Estimated by a model fitted to DFT

TiSi₂(111) [Fddd] on a trigonal MgAl₂C₂(0001) substrate
functional: estimated r²SCAN+rVV10
remark: this method failed a lab check: work of separation
work of separation W_sep: 1.42 J/m2

I-4 Cu2ZnSnSe4(100) on I4/mmm Sr3Ti2O7(001)
functional: estimated r²SCAN+rVV10
work of separation W_sep: 0.31 J/m2

cubic Ir(100) on a cubic MnSe(100) substrate
functional: estimated r²SCAN+rVV10
remark: this method failed a lab check: work of separation
work of separation W_sep: 2.41 J/m2

tetragonal NbAs(001) on a tetragonal Cu₂ZnGeSe₄(103) substrate
functional: estimated r²SCAN+rVV10
remark: this method failed a lab check: work of separation
work of separation W_sep: 2.57 J/m2

AlB2-type YSi₂(112̄0) on an orthorhombic Ba₂ZnBi₂(110) substrate
functional: estimated r²SCAN+rVV10
remark: this method failed a lab check: work of separation
work of separation W_sep: 0.69 J/m2

cubic AgBr(100) on an orthorhombic CaNb₂O₄(100) substrate
functional: estimated r²SCAN+rVV10
work of separation W_sep: 1.05 J/m2

antiperovskite Ti₃InN(100) on a rhombohedral CuInO₂(112̄0) substrate
functional: estimated r²SCAN+rVV10
remark: this method failed a lab check: work of separation
work of separation W_sep: 2.96 J/m2

Im-3m Mo(100) on Pm-3m CuAu3(100)
functional: estimated r²SCAN+rVV10
work of separation W_sep: 3.64 J/m2